compound & symmetry & functional & CBM effective mass [m_e] \\
\hline
C$_{16}$H$_{13}$N$_{3}$O$_{2}$ & P-1 & ML-r²SCAN+rVV10 & 6.9 \\
C$_{8}$H$_{11}$Br$_{3}$Pb & P-1 & ML-r²SCAN+rVV10 & 0.94 \\
LaZnO$_{4}$ & P2$_{1}$/c & ML-r²SCAN+U & 3.5 \\
SrBiCuF$_{7}$ & P2$_{1}$/c & ML-DFT-r2SCAN & 37 \\
BaPbCrCl7 & P2/c & ML-r²SCAN+U & 10.4 \\
RbCu$_{2}$(SO$_{4}$)$_{2}$(OH)·H$_{2}$O & Cm & ML-DFT-r2SCAN & 21.9 \\
Pb2Bi2S5 & P-3m1 & ML-r²SCAN+rVV10 & 0.274 \\
VHf$_{2}$O$_{6}$F & Imma & ML-HSE06 with spin-orbit coupling where it matters, over all directions & 1.85 \\